These calculated values have been blurred a little, so none is exact

| formula | symmetry | case | functional | remark | result |
|---|---|---|---|---|---|
| zinc-blende SiGe | - | antimony dopant on a silicon site next to oxygen in an interstitial position, an ordered alloy | approximate HSE06 hybrid DFT | - | (+1/−1) thermodynamic transition level above the valence band edge 0.8 eV |
| α-quartz GeO2 | - | fluorine interstitial migration, singly negative | approximate HSE06 hybrid DFT | - | [0 0 1] migration barrier 0.08 eV |
| Si | - | fluorine in an interstitial position | approximate HSE06 hybrid DFT | - | (+1/−1) thermodynamic transition level above the valence band edge 0.82 eV |
| C | Fd-3m, cubic | monovacancy next to hydrogen in an interstitial position | approximate HSE06 hybrid DFT | v_C–H_i(-3) may not be converged | (−2/−3) thermodynamic transition level above the valence band edge 5.3 eV |